ML-DD-RSH-CAM gives a vacant oxygen site in orthorhombic magnesium metasilicate (space group Fmmm) (remark: further charges may be stable) a transition level above valence band (+1/0) of 4.95 eV.